Values estimated by a neural network for possibly hypothetical materials.

1. hexagonal Cu₄YLa (101̄1) surface (space group P6̄m2): ML-r²SCAN work function Φ 3.1 eV
2. Pd7BiSb2 (space group I4/mmm), (103) surface: ML-r²SCAN work function Φ 4.5 eV